formula & symmetry & case & theory & remark & result \\
\hline
SrVO3 on AlGaN2(10-10) & - & - & ML-r2SCAN with HSE06 band edges & this method failed a lab check & Φ_Bn 2.05 eV \\
Ti2Ru5SiAs2 & P4/mbm & - & ML-r2SCAN & - & estimated E_gap 0.00 eV \\
amorphous Mo36Ti26Al22Sc16 oxide & - & - & ML-r2SCAN with HSE06's shift & a learned potential made the glass; this method failed a lab check & estimated optical band gap E_g from the Tauc plot 4.04 eV \\
amorphous Sc58As36Ti6 oxide & - & - & ML-r2SCAN & a learned potential made the glass & estimated gap with tail states 3.58 eV \\
InPO4 & Cmcm & nitrogen incorporated on the oxygen sublattice (N_O), growth conditions giving the lowest defect formation energy & ML-r2SCAN with HSE06 band edges & further charges may be stable & formation energy (E_F = E_g/2) 2.45 eV \\
a-S0.6Ge0.3Te0.1 & - & - & ML-r2SCAN+rVV10 & a learned potential made the glass & mass per unit volume 3.03 g/cc \\
InGaP2 & I-42d & neutral In vacancy, In-rich & ML-r2SCAN & - & ΔE_f 4.58 eV \\
Ca2ScUS6 & P21/c & - & ML-DD-r2SCANH with spin-orbit coupling & - & estimated E_gap 2.63 eV \\